Predictions of a model fitted to DFT for materials that may not exist (not calculations)

orthorhombic TaMoC₂ (#62)
functional: ML-r²SCAN
ρ0λ product: 17.8 ×10⁻¹⁶ Ω m²

TaW3O11 (Pmma)
functional: ML-r²SCAN+U
ρ0λ product: 47.0 ×10⁻¹⁶ Ω m²